Output of a DFT surrogate for real and hypothetical materials (not simulated directly):

| crystal | theory | unrelaxed work of separation W_sep [J/m2] |
|---|---|---|
| 1L-TiS3 contacted by NbSe2 | ML-r2SCAN+rVV10 | 0.29 |
| 1L-SnSe contacted by Pd(100) | ML-r2SCAN+rVV10 | 2.52 |
| 1L-GeS contacted by Pb(111) | ML-r2SCAN+rVV10 | 0.45 |
| monolayer Bi2Se3 on CoSi2(110) | ML-r2SCAN+rVV10 | 1.50 |
| 1L-MoSi2N4 contacted by Ru(10-11) | ML-r2SCAN+rVV10 | 0.62 |
| monolayer MoSSe (S side down) on ZrC(100) | ML-r2SCAN+rVV10 | 0.64 |
| 1L-MoS2 contacted by Rh(110) | ML-r2SCAN+rVV10 | 1.90 |
| monolayer MoTe2 on Mo(111) | ML-r2SCAN+rVV10 | 1.66 |